{"compound": "Ca3Hf7C7O3", "space_group": "P4/mmm", "method": "ML-r2SCAN", "density of states at the Fermi level [per eV per atom]": 0.108}
{"compound": "Cs2KNa3Se3F18", "space_group": "P312", "method": "ML-r2SCAN", "r²SCAN bandgap excluding SOC [eV]": 4.70}